According to ML-r2SCAN, Sr3Zr2Ti(BO3)6 [P-1] has a hole mass of 7.2 m_e.
At the ML-r2SCAN level, Bi6MgO8(WO4)2 [C2] shows a hole mass of 5.6 m_e.
At the ML-r2SCAN+rVV10 with HSE06 band edges level, Mo on Ca's site in Na2Ca3Al2F14 [I213] (remark: further charges may be stable) shows a transition level above valence band (0/-1) of 8.12 eV.
At the ML-r2SCAN+rVV10 level, a dilute Rh solute in Sc [P63/mmc] shows a heat of solution from its element of -1.07 eV.
According to ML-r2SCAN, Se5Ge3 [C2/c] has an energy of formation of -0.27 eV/atom.
At the ML-r2SCAN with HSE06 band edges level, the point defect N(O) in In2Ti2O7 [C2/m] (remark: further charges may be stable) shows a transition level above valence band (0/-1) of 2.10 eV.
According to ML-r2SCAN, the InP (001)–VNi2Ga interface has an interface energy of 0.19 J/m².
At the ML-r2SCAN level, the (0001) surface of La4Fe3 [P6/mmm] shows an adsorption energy of CO by r2SCAN of -2.32 eV.